Surrogate-model predictions

{"formula": "HfZrO4", "sg": "Pc", "case": "Be on Hf's site next to Sr on Zr's site, an ordered alloy", "xc": "estimated hybrid DFT (HSE06)", "binding energy Eb (positive if bound) for Fermi level at the conduction band minimum [eV]": -0.03}
{"formula": "zinc-blende gallium arsenide", "sg": "F-43m", "case": "Na dopant on a Ga site neighboring a Cu dopant on a Ga site", "xc": "ML-estimated hybrid DFT (HSE06)", "binding energy Eb (positive if bound) for neutral defects [eV]": 0.52}
{"formula": "zinc-blende GaSb", "sg": "F-43m", "case": "interstitial Fe next to interstitial Li", "xc": "ML-estimated hybrid DFT (HSE06)", "binding energy Eb (positive if bound) for Fermi level at the conduction band minimum [eV]": 0.15}
{"formula": "α-Al2O3", "sg": "R-3c", "case": "Se on O's site next to interstitial H", "xc": "ML-hybrid DFT (HSE06)", "binding energy Eb (positive if bound) for neutral defects [eV]": 0.11}
{"formula": "diamond (carbon)", "case": "interstitial Cl atom neighboring a monovacancy", "xc": "ML-hybrid DFT (HSE06)", "binding energy Eb (positive if bound) for neutral defects [eV]": 8.35}
{"formula": "alpha-quartz silica", "sg": "P3₂21", "case": "P dopant on an O site neighboring a Ge dopant on a Si site", "xc": "ML-predicted hybrid DFT (HSE06)", "binding energy Eb (positive if bound) for Fermi level in the middle of the gap [eV]": 0.8}
{"formula": "zinc-blende ZnTe", "case": "interstitial K atom neighboring an interstitial Fe atom", "xc": "surrogate hybrid DFT (HSE06)", "binding energy Eb (positive if bound) for Feᵢ× + Kᵢ• ⇌ (Feᵢ–Kᵢ)• [eV]": 0.17}
{"formula": "3C-SiC", "sg": "F-43m", "case": "Bi on C's site next to N on C's site", "xc": "ML-predicted hybrid DFT (HSE06)", "binding energy Eb (positive if bound) for Bi_{C}× + N_{C}• + e⁻ ⇌ (Bi_{C}–N_{C})× [eV]": 0.44}